Neural-network predictions (not simulated directly):

[ML-r²SCAN] Ce2Co3PdP4 [P-4m2]: elastic stiffness C12 = 78 GPa
[ML-r²SCAN] orthorhombic Al₃Bi₄Ge₄ [Immm, #71]: net spin moment = 0.000 μB/atom